Q: What does ML-HSE06+SOC give for the AlAs/InₓGa₁₋ₓP (x = 0.8125) interface (substrate: In₀.₁₂₅Ga₀.₈₇₅As(001)) (remark: this method failed a lab check)?
A: The conduction band step from AlAs to In₀.₈₁₂₅Ga₀.₁₈₇₅P is -0.25 eV.

Task: estimate the ML-r2SCAN+rVV10 result for a (021)-oriented surface of C₁₀H₁₄BaN₄O₄ (space group P-1) (from the bulk band edges).
Answer: E_vac − E_VBM 6.10 eV

Task: estimate the ML-r2SCAN with HSE06's shift result for amorphous Hf53Al23Te15Zr9 oxide (remark: a learned potential made the glass; this method failed a lab check).
Answer: predicted optical band gap (Tauc) 4.46 eV

Task: estimate the ML-r2SCAN+rVV10 result for Zr(10-11)/Ba₃TiS₅(001) (remark: this method failed a lab check).
Answer: work of separation (WoS) 1.48 J m-2

Task: estimate the ML-DFT-r2SCAN result for InYNa₃B₇O₁₅ (space group Cmce).
Answer: shear modulus G 39.6 GPa

Task: estimate the ML-DFT-r2SCAN result for a (110)-oriented surface of GdLiCs₂HF₅ (space group I4mm).
Answer: E_vac − E_VBM 4.52 eV

Q: What does ML-r2SCAN+rVV10 with HSE06 band edges give for P63/m Si3N4(0001) on F-43m CdTe(111)B?
A: The valence band step from CdTe to Si₃N₄ is -0.46 eV.

Task: estimate the ML-DFT-r2SCAN result for a (0001)-oriented surface of Co₂V₇ (space group P-3m1).
Answer: specific surface energy 2.85 J m-2

Q: What does ML-r2SCAN+rVV10 give for amorphous Si₂₄.₆Ga₁₀.₅O₆₄.₉ (remark: a learned potential made the glass)?
A: The Young's modulus E is 63 GPa.

Task: estimate the ML-DFT-r2SCAN result for a dilute Mn solute in Au (space group Fm-3m).
Answer: ΔH_sol (elemental solute reference) -0.88 eV

Q: What does ML-r2SCAN+rVV10 give for amorphous antimony-selenium-sulfur (25 at.% Sb, 64 at.% Se and 11 at.% S) (remark: a learned potential made the glass)?
A: The formation energy E_f is -0.06 eV atom⁻¹.

Task: estimate the ML-DFT-r2SCAN result for Ni₂SrLiGe₂ (space group P-3m1).
Answer: electron-phonon resistivity at 300 K 17.5 μΩ·cm

Task: estimate the ML-r2SCAN+rVV10 result for Pm-3m FeCo(110) on Cmcm ScGe2(001) (remark: this method failed a lab check).
Answer: work of separation (WoS) 3.24 J m-2

Q: What does ML-r2SCAN+rVV10 give for LiInGeTe4 (space group I-4)?
A: The electron band mass is 0.61 mₑ.

Task: estimate the ML-r2SCAN+U result for WAl₂MnO₈ (space group Cmmm).
Answer: effective hole mass 1.81 mₑ

Task: estimate the ML-r2SCAN, quasi-harmonic to first order result for ZrSr₃O₅ (space group Pmc2₁).
Answer: r2SCAN-calculated average linear thermal expansivity at T = 300 K 11.0 10⁻⁶/K

Q: What does ML-r2SCAN+rVV10 give for amorphous (Al₀.₇₇Y₀.₂₃)₂O₃ (remark: a learned potential made the glass)?
A: The Young's modulus E is 136 GPa.

Task: estimate the ML-r2SCAN+rVV10 with HSE06 band edges result for monolayer arsenene on TaN(110) (remark: this method failed a lab check).
Answer: E_c − E_F at the interface 0.92 eV

Q: What does ML-r2SCAN with HSE06 band edges give for O on F's site in BaCuSeF (space group P4/nmm) (in the growth that favours it most) (remark: further charges may be stable)?
A: The ΔH_f (E_F = E_VBM + E_g/2) is -0.31 eV.

Q: What does ML-r2SCAN+rVV10 give for a CoAl(110)/CoSi(110) stack (remark: this method failed a lab check)?
A: The interfacial cleavage energy is 3.47 J m-2.

Task: estimate the ML-DFT-r2SCAN result for ordered Mg₀.₁₈₇₅Zn₀.₈₁₂₅ (space group P4/mmm).
Answer: B_0 74 GPa

Q: What does ML-r2SCAN+rVV10 with HSE06 band edges give for MnBi(10-10) deposited on BAs(110) (remark: this method failed a lab check)?
A: The E_c − E_F at the interface is 1.35 eV.

Q: What does ML-DFT-r2SCAN give for the (1-11) surface of CaLa2ZrSe6 (space group P-1)?
A: The specific surface energy is 0.47 J m-2.

Task: estimate the ML-DFT-r2SCAN result for YTlSe₂ (space group P6₂).
Answer: electron band mass 0.85 mₑ